Learned estimates of DFT results:

Calculations on LaMg4Pt2 (P42/mnm) with ML-r²SCAN yield a transverse wave speed cT of 1.94 km/s. With ML-r²SCAN, we obtain for Rh₇Sn₆Y₄ (Im3̄m) a transverse wave speed cT of 2.82 km/s. Calculations on Ni₉Si₂Y (P4/mmm) with ML-r²SCAN yield a transverse wave speed cT of 3.32 km/s. With ML-r²SCAN, we obtain for BaO₈Sr₂V₂ (R3̄m) a transverse wave speed cT of 2.85 km/s.